Properties predicted by machine learning for materials that may not exist

ML-r2SCAN+rVV10 shifted to the HSE06 gap gives Ba<sub>2</sub>LiPaS<sub>5</sub> (Cmc2<sub>1</sub>, no. 36) an energy at which direct absorption first reaches 1 per micrometre of 2.75 eV.
ML-r2SCAN+U+rVV10 shifted to the HSE06 gap predicts that KInH<sub>2</sub>Cl<sub>8</sub> (P-1, no. 2) has an energy at which direct absorption first reaches 1 per micrometre of 4.90 eV.
ML-r2SCAN+rVV10 shifted to the HSE06 gap predicts that O6H12Br4Mn2N4 (Fddd) has an energy at which direct absorption first reaches 1 per micrometre of 4.46 eV.
ML-r2SCAN shifted to the HSE06 gap predicts that CsMnAtO<sub>6</sub> (P312, no. 149) has an energy at which direct absorption first reaches 1 per micrometre of 2.79 eV.
ML-r2SCAN shifted to the HSE06 gap predicts that HgAsS<sub>3</sub> (Cmc2<sub>1</sub>, no. 36) has an energy at which direct absorption first reaches 1 per micrometre of 1.56 eV.
ML-r2SCAN shifted to the HSE06 gap predicts that In<sub>4</sub>Cu<sub>2</sub>SPbO<sub>12</sub> (C2/m, no. 12) has an energy at which direct absorption first reaches 1 per micrometre of 3.27 eV.
ML-r2SCAN+rVV10 shifted to the HSE06 gap predicts that GaAs<sub>2</sub> (P2<sub>1</sub>/c, no. 14) has an energy at which direct absorption first reaches 1 per micrometre of 1.25 eV.
ML-r2SCAN shifted to the HSE06 gap predicts that La<sub>2</sub>Sn<sub>3</sub>Se<sub>3</sub>SO<sub>17</sub> (R-3, no. 148) has an energy at which direct absorption first reaches 1 per micrometre of 4.84 eV.
ML-r2SCAN shifted to the HSE06 gap predicts that BaTi<sub>3</sub>Nb<sub>4</sub>O<sub>17</sub> (Cmcm, no. 63) has an energy at which direct absorption first reaches 1 per micrometre of 4.17 eV.
ML-r2SCAN+rVV10 shifted to the HSE06 gap gives ZnFe<sub>10</sub>PdSe<sub>16</sub> (I-4, no. 82) an energy at which direct absorption first reaches 1 per micrometre of 1.54 eV.
ML-r2SCAN+U+rVV10 shifted to the HSE06 gap predicts that NaMgBr<sub>3</sub> (Pnma, no. 62) has an energy at which direct absorption first reaches 1 per micrometre of 5.35 eV.
ML-r2SCAN+rVV10 shifted to the HSE06 gap gives CsAcSnS4 (P21/m) an energy at which direct absorption first reaches 1 per micrometre of 3.54 eV.